# Values estimated by a neural network for known or invented materials

ML-r2SCAN predicts that Be2SiSe4 in I-42m, #121 (at T = 300 K) has an isotopically pure lattice thermal conductivity of 21.8 W/(m K). ML-r2SCAN gives the (11-1) facet of Ca2Ba3Ge2N6 in C2/c, #15 an ionization energy of 2.24 eV. an ML model of a dielectric-dependent hybrid + SOC gives the BaxSr1−xHfO3 (x = 0.5)/PbHfxTi1−xO3 (x = 0.5) heterojunction, coherently strained to (001)-oriented SrGeO3 (remark: this method failed a lab check) a hole barrier from the first layer into the second of -1.32 eV. ML-r²SCAN+rVV10 predicts that Zn(OH)2 in P-3m1 has a mean electron mass of 0.37 m_e.